Estimates for ideal, clean interfaces

surrogate r2SCAN+rVV10 run on cubic TaN(100)/hexagonal Zr(0001) junction finished: W_sep = 3.8 J m-2
surrogate r2SCAN+rVV10 run on tetragonal TiAl3(001)/tetragonal Ba3TiS5(001) junction (remark: this method failed a lab check: work of separation) finished: W_sep = 1.14 J m-2
surrogate r2SCAN+rVV10 run on hexagonal ScB2(10-11)/orthorhombic Ag3Sn(001) junction finished: W_sep = 1.96 J m-2
surrogate r2SCAN+rVV10 run on interface between Ti(0001) and scheelite-type CaMoO4(001) (remark: this method failed a lab check: a work of adhesion's change between two substrates) finished: W_sep = 3.2 J m-2
surrogate r2SCAN+rVV10 run on CsCl-type NdZn(100)/hexagonal La(0001) junction finished: W_sep = 2.03 J m-2
surrogate r2SCAN+rVV10 run on orthorhombic Cr3C2(001)/orthorhombic RbO(001) junction (remark: this method failed a lab check: work of separation) finished: W_sep = 0.51 J m-2
surrogate r2SCAN+rVV10 run on orthorhombic TiSi(210)/c-BN(100) junction (remark: this method failed a lab check: work of separation) finished: W_sep = 2.6 J m-2
surrogate r2SCAN+rVV10 run on tetragonal InGaP2(100) [zincblende (110)]/trigonal BeF2(01-11) junction finished: W_sep = 0.49 J m-2
surrogate r2SCAN+rVV10 run on tetragonal GeO2(110)/cubic Li2Se(110) junction finished: W_sep = 1.37 J m-2
surrogate r2SCAN+rVV10 run on P4/mbm YB4(100) on R-3m KYS2(0001) (remark: this method failed a lab check: work of separation) finished: W_sep = 1.1 J m-2
surrogate r2SCAN+rVV10 run on interface between Cd(0001) and rock salt-type LiF(001) (remark: this method failed a lab check: a work of adhesion's change between two substrates) finished: W_sep = 0.28 J m-2
surrogate r2SCAN+rVV10 run on cubic Mo3Ga(110)/tetragonal MoO2(100) junction finished: W_sep = 2.78 J m-2
surrogate r2SCAN+rVV10 run on interface between Ti(0001) and Sr-ended orthorhombic perovskite-type SrSnO3(010) (remark: this method failed a lab check: a work of adhesion's change between two substrates) finished: W_sep = 1.84 J m-2
surrogate r2SCAN+rVV10 run on P-6m2 NbN(10-10) on Fm-3m Co2MnSi(110) finished: W_sep = 2.28 J m-2
surrogate r2SCAN+rVV10 run on I41/a SrMoO4(001) on P4/nmm SnO(001) finished: W_sep = 0.46 J m-2
surrogate r2SCAN+rVV10 run on tetragonal AlInAs2(112) [zincblende (110)]/orthorhombic Rh2S3(001) junction finished: W_sep = 1.42 J m-2
surrogate r2SCAN+rVV10 run on orthorhombic BaPd(010)/PbFCl-type LaSF(101) junction (remark: this method failed a lab check: work of separation) finished: W_sep = 0.73 J m-2
surrogate r2SCAN+rVV10 run on P42/mnm IrO2(110) on F-43m BP(100) (remark: this method failed a lab check: work of separation) finished: W_sep = 3.5 J m-2
surrogate r2SCAN+rVV10 run on hexagonal CuS(0001)/trigonal CaMg2As2(10-11) junction (remark: this method failed a lab check: work of separation) finished: W_sep = 0.96 J m-2
surrogate r2SCAN+rVV10 run on fluorite-type NiSi2(110)/orthorhombic PtO2(100) junction (remark: this method failed a lab check: work of separation) finished: W_sep = 4.34 J m-2
surrogate r2SCAN+rVV10 run on fcc Co(111)/hexagonal LaSeF(10-10) junction (remark: this method failed a lab check: work of separation) finished: W_sep = 0.47 J m-2
surrogate r2SCAN+rVV10 run on hexagonal BN(0001)/hexagonal AgCoO2(0001) junction finished: W_sep = 0.39 J m-2
surrogate r2SCAN+rVV10 run on α-CdP2(010)/hexagonal ZnO(10-10) junction finished: W_sep = 0.91 J m-2
surrogate r2SCAN+rVV10 run on hexagonal VB2(10-12)/orthorhombic KAuO2(010) junction (remark: this method failed a lab check: work of separation) finished: W_sep = 2.18 J m-2